# Approximate values from a learned model for known or invented materials

1. Pb (111) on top of NbB (111) (CrB structure): ML-r2SCAN+rVV10 (remark: this method failed a lab check) work of separation 1.86 J/m²
2. Os₂GeAl(211) [Fm3̄m, cubic]: ML-GGA-PBEsol surface energy 2.30 J/m2
3. Sr-Y-Hf-O glass (cation ratio Sr:Y:Hf = 39:34:27): ML-r2SCAN with HSE06's shift (remark: a learned potential made the glass; this method failed a lab check) estimated Tauc gap 5.11 eV
4. AgCuZnSnS4 [I-4], (100) surface: ML-r2SCAN+rVV10 ionization energy 5.54 eV